Estimates from a network trained on simulations for materials that may not exist

When BaLaMn$_2$Sn$_4$ in Amm2, orthorhombic is calculated with ML-r2SCAN meta-GGA, the bulk modulus under hydrostatic loading is 50 GPa. When CoNi$_2$Pd in P4/mmm, tetragonal is calculated with ML-r2SCAN meta-GGA, the unscreened Drude plasma energy is 6.82 eV. We ran ML-r2SCAN+U on CoTi(PO$_4$)$_2$ in P1, triclinic and found that its elastic stiffness constant C$_{13}$ is 94 GPa. We ran ML-r2SCAN meta-GGA on Zr$_5$MgSb$_3$ in P6$_3$/mcm, hexagonal and found that its width of the hyperbolic region is 0.000 eV.